Ca<sub>15</sub>TiZn<sub>3</sub>Cu<sub>6</sub>Os<sub>3</sub> [I4/mcm] was studied in ML-r2SCAN, where its reflectance (550 nm) equals 55.9 %.